Task: estimate the ML-DFT (r2SCAN) result for the (100) surface plane of RbLiO (Cmce, #64).
Answer: valence band maximum below the vacuum level 1.77 eV

Task: estimate the ML-r2SCAN+rVV10 with HSE06 band edges result for Se vacancy in BaZrSe3 (Pnma) (in the growth that favours it most) (remark: further charges may be stable).
Answer: formation energy with the Fermi level at midgap -0.16 eV

Q: What does ML-GW (G0W0@r2SCAN) give for RbSi3Ge14As3P21Au7 (P2_1, #4)?
A: The predicted VBM–CBM gap is 1.17 eV.

Task: estimate the ML-r2SCAN+rVV10 with HSE06 band edges result for the point defect Cl_S in Pt2SnS6 (C2/m, #12) (in the growth that favours it most) (remark: further charges may be stable).
Answer: formation energy with the Fermi level at midgap 0.73 eV

Task: estimate the ML-HSE06+SOC result for the Ge0.875Si0.125/In0.1875Al0.625Ga0.1875P interface, pseudomorphic on Si(001) (remark: this method failed a lab check).
Answer: valence-band edge of Si0.125Ge0.875 above that of In0.1875Al0.625Ga0.1875P 1.39 eV

Q: What does ML-DFT (r2SCAN) give for the (101) surface plane of Ca3Pt (Pnma, #62)?
A: The electron work function is 2.75 eV.

Task: estimate the ML-r2SCAN+rVV10 with HSE06 band edges result for Pnma SrSnO3(010) on P-3m1 Ac2O3(0001).
Answer: valence-band edge of SrSnO3 above that of Ac2O3 -0.88 eV

Task: estimate the ML-r2SCAN+rVV10 result for melt-quenched amorphous B0.47Al0.36La0.17O0.982N0.345 (remark: a learned potential made the glass).
Answer: E 92 GPa

Q: What does ML-r2SCAN+rVV10 give for Na3Sr3GaAs4 (P6_3mc, #186) (temperature: 300)?
A: The mean κ_lat at room temperature with no phonon–isotope scattering (r2SCAN phonon BTE) is 1.24 W m-1 K-1.

Task: estimate the ML-r2SCAN+rVV10 with HSE06 band edges result for the calcium metaniobate (100) (Pbcn)/indium antimonide (110) (F-43m) interface.
Answer: valence-band edge of CaNb2O6 above that of InSb -2.69 eV

Task: estimate the ML-r2SCAN+rVV10 result for melt-quenched amorphous 62SiO2-38TiO2 (mol%) (remark: a learned potential made the glass).
Answer: density (d) 2.66 g cm⁻³

Task: estimate the ML-HSE06+SOC result for the AlP0.8125As0.1875/In0.25Al0.75As0.125P0.875 interface, pseudomorphic on In0.125Ga0.875P(001) (remark: this method failed a lab check).
Answer: valence-band edge of AlAs0.1875P0.8125 above that of In0.25Al0.75As0.125P0.875 -0.20 eV